# Properties predicted by machine learning for real and hypothetical materials (not calculations)

Ba5V3O12F in Pnma / ML-r2SCAN meta-GGA / ε_ion 8.9